Output of a DFT surrogate for materials that may not exist (not first-principles results):

| Compound | Space group | Method | Result |
|---|---|---|---|
| Ti2O3F2 | Cmmm | ML-r²SCAN+U shifted to the HSE06 gap | estimated offset of the absorption onset above the band gap 0.272 eV |
| cubic Si2BiIrSeS | P213, no. 198 | ML-r²SCAN | estimated direct-gap volume deformation potential aV -1.62 eV |
| LaRh3Al2 | P6/mmm | ML-r²SCAN | Fermi-level density of states 0.444 per eV per atom |
| tetragonal InMn16Mg | I4/mmm, no. 139 | ML-r²SCAN | mean sound speed 3.16 km s⁻¹ |